Calculated results with some random noise added

Q: What does approximate r2SCAN give for Zn migration by the interstitial mechanism in Si2N2O (Cmc21) (orthorhombic, charge 0)?
A: The long-range migration barrier (along [0 0 1]) is 0.67 eV.

Task: estimate the approximate r2SCAN result for mobile interstitial Br [+1] in wurtzite AlN (remark: In r2SCAN another form that isn't compact lies up to 0.2 eV below the one that the barrier counts from).
Answer: long-range migration barrier (in all three dimensions) 1.91 eV

Task: estimate the approximate r2SCAN result for interstitial Sb atoms [+3] in cubic BN (remark: r2SCAN's barrier changed by -0.38 eV from the smaller supercell to the larger, so it may not be converged in the cell's size).
Answer: rate-limiting migration barrier (in all three dimensions) 6.51 eV

Task: estimate the approximate HSE06 result for migration of interstitial Ag in ZnO (P63mc) (wurtzite, charge +1).
Answer: hopping barrier for long-range diffusion (within the (0 0 1) plane) 0.09 eV

Task: estimate the approximate HSE06 result for Hf in interstitial configuration in the +2 charge state in Sc2O3 (Ia-3) (bixbyite, unpaired electrons: 2).
Answer: migration energy (in all three dimensions) 2.08 eV

Q: What does approximate r2SCAN give for P(i) in charge state +1 in SiC (F-43m) (3C, unpaired electrons: 2) (remark: If the spin changes on the way, to 0 unpaired electrons, the barrier in HSE06 could be as low as 2.20 eV)?
A: The migration barrier (in all three dimensions) is 2.34 eV.

Q: What does approximate r2SCAN give for mobile interstitial Na [+1] in θ-Al2O3?
A: The rate-limiting migration barrier (along [0 1 0]) is 0.16 eV.

Task: estimate the approximate r2SCAN result for interstitially diffusing W in charge state +6 in HfSiO4 (zircon-type).
Answer: diffusion barrier (along [0 0 1]) 1.6 eV

Q: What does approximate r2SCAN give for Ni migration by the vacancy mechanism in Ag (Fm-3m) (fcc, on Ag's site, paired with a vacancy of Ag)?
A: The diffusion barrier (in all three dimensions) is 1.27 eV.

Task: estimate the approximate r2SCAN result for Mn atom at an interstitial site, q = +3 in In2O3 (bixbyite, unpaired electrons: 4) (remark: r2SCAN's barrier changed by +0.40 eV from the smaller supercell to the larger, so it may not be converged in the cell's size).
Answer: migration barrier (in all three dimensions) 1.05 eV

Task: estimate the approximate HSE06 result for the Ag interstitial carrying total charge +1 in WSe2 (P63/mmc) (bulk 2H).
Answer: hopping barrier for long-range diffusion (within the (0 0 1) plane) 0.38 eV

Task: estimate the approximate HSE06 result for mobile interstitial S in charge state 0 in MgO (rock-salt).
Answer: migration barrier (in all three dimensions) 2 eV

Task: estimate the approximate r2SCAN result for Mn in interstitial configuration in charge state +2 in SnO2 (rutile, unpaired electrons: 5).
Answer: migration energy (along [0 0 1]) 0.88 eV

Task: estimate the approximate r2SCAN result for interstitial Ta atoms in charge state +2 in SnO (P4/nmm) (tetragonal, unpaired electrons: 1) (remark: r2SCAN's barrier changed by +0.33 eV from the smaller supercell to the larger, so it may not be converged in the cell's size; In r2SCAN a form with the displaced host atom further from the guest, or the host further rearranged, lies up to 0.5 eV below the lowest compact form).
Answer: diffusion barrier (within the (0 0 1) plane) 1.99 eV

Q: What does approximate r2SCAN give for interstitial Fe diffusion in Y2O3 (Ia-3) (bixbyite, charge +3, unpaired electrons: 5)?
A: The rate-limiting migration barrier (in all three dimensions) is 1.16 eV.

Task: estimate the approximate HSE06 result for Ag migration by the interstitial mechanism in CdTe (F-43m) (zinc-blende, charge +1).
Answer: kinetic barrier to long-range diffusion (in all three dimensions) 0.42 eV